According to ML-r2SCAN+rVV10, Sc<sub>5</sub>Se<sub>6</sub>S<sub>2</sub> (R-3m) has a shear modulus of 18.9 GPa.